Compound  Symmetry  System  Theory  Remark  Result
ZrZn$_{2}$  P6/mmm  -  ML-r²SCAN  -  modulus of hydrostatic compression 112 GPa
HfIrSn$_{2}$  P4/mmm  -  ML-r²SCAN  -  root-mean-square Fermi velocity 5.7 ×10⁵ m/s
TaMn$_{6}$VSb$_{2}$Mo$_{6}$O$_{32}$  P4/nmm  -  ML-r²SCAN  -  cohesive energy per atom 5.5 eV atom⁻¹
CaSnP$_{2}$Se$_{8}$  P$\bar{3}$  -  ML-r2SCAN+rVV10  -  largest frequency gap in the phonon band structure 156 cm-1
P63mc CdS(0001)A on Pnnm FeAs2(001)  -  -  ML-r2SCAN+rVV10  -  interface dipole 0.0 eV
Cs$_{4}$Ca$_{3}$Tl$_{2}$Ga$_{2}$F$_{18}$  P4/mmm  -  ML-r²SCAN  -  in-plane (ab) electron effective mass 0.9 m_0
Ba$_{2}$Mg$_{2}$As$_{3}$  C2/m  -  ML-r2SCAN+rVV10 and r2SCAN  -  wavenumber ν̃ of the most intense IR line 234 cm-1
Pb$_{8}$Mg(BO$_{3}$)$_{6}$  R$\bar{3}$  -  ML-r²SCAN  -  in-plane (ab) electron effective mass 1.3 m_0
ordered Rb$_{0.5}$Li$_{0.5}$P$_{2}$O$_{6}$  P$\bar{1}$  -  ML-r²SCAN  -  max. phonon frequency 1369 cm-1
In3AlP4  P-43m  -  ML-r²SCAN  -  magnitude of the piezoelectric charge constant under hydrostatic pressure 0.0 pC/N
diplatinum silicide  Cmcm  -  ML-r²SCAN  -  mass per unit volume 15 g/cm3
trigonal TiSe$_{2}$(0001)/hexagonal MgMoN$_{2}$(10$\bar{1}$4) stack, coincidence cell 2  -  -  ML-r2SCAN+rVV10  -  shortest interatomic distance across the interface 2.6 Å
BaMo2O7  P21  -  ML-r2SCAN shifted to the HSE06 gap  -  predicted excess of the optical onset over the energy gap 0.05 eV
AgCuInGaTe$_{4}$  I$\bar{4}$  Ca dopant on an Ag site (CaAg), in the growth environment that most promotes this defect  ML-r2SCAN+rVV10 with HSE06 band edges  further charges may be stable  defect formation energy ΔH$_{D}$,q (q = +1, E$_{F}$ = E$_{V}$) 0.9 eV
CaTaGe$_{2}$  R$\bar{3}$m  -  ML-r²SCAN  -  Fermi-level density of states 0.41 per eV per atom
ordered MgTe$_{0.5}$Se$_{0.5}$  P$\bar{4}$m2  -  ML-r²SCAN  -  max. phonon frequency 320 cm-1